Task: estimate the ML-r²SCAN+rVV10 result for FeLiK2S4 (space group No. 70).
Answer: density of states at the Fermi energy 0.220 per eV per atom

Q: What does ML-r²SCAN+rVV10 give for CdLa2Br8 (space group No. 12)?
A: The E_coh (SOC) is 3.69 eV atom⁻¹.

Q: What does ML-r²SCAN+rVV10 give for the CdZnBe4MgCaTe8 (110) surface (space group No. 121)?
A: The mean in-plane tensile surface stress is 0.48 N/m.

Task: estimate the ML-DFT-r2SCAN result for YSrO2Cl (space group No. 63).
Answer: r2SCAN gap without SOC 4.45 eV

Task: estimate the ML-r²SCAN+U result for BaYF5 (space group No. 15).
Answer: dE_g/dP 39 meV/GPa

Task: estimate the ML-r²SCAN with HSE06 band edges result for a Mn self-interstitial in Zn3Mn3Mg12S10 (space group No. 146) (in the growth environment that most promotes this defect) (remark: further charges may be stable).
Answer: charge-state +2 formation energy (EF at the VB maximum) -0.55 eV

Q: What does ML-DFT-r2SCAN give for Ba3In3Yb2 (space group No. 216)?
A: The unscreened Drude plasma frequency ħω_p is 1.86 eV.

Task: estimate the ML-DFT-r2SCAN result for SnMg2GeN4 (space group No. 64).
Answer: hole polaron coupling constant (Froehlich alpha) 1.56

Task: estimate the ML-DFT-r2SCAN result for TmPrLa2Te2O12 (space group No. 163).
Answer: stabilisation energy of the electron polaron 163 meV

Q: What does ML-r²SCAN+rVV10 with HSE06 band edges give for a Ce substitutional on Zn in zinc tin phosphide (ZnSnP2) (space group No. 122) (in the growth environment that most promotes this defect) (remark: further charges may be stable)?
A: The charge-state 0 formation energy (EF at the VB maximum) is 3.32 eV.

Task: estimate the ML-r²SCAN shifted to the HSE06 gap result for Na6B7IO17 (space group No. 63).
Answer: static electronic birefringence 0.051

Task: estimate the ML-r²SCAN+rVV10 result for C2H6TeO6 (space group Pbca).
Answer: valence band DOS mass 9.0 m_0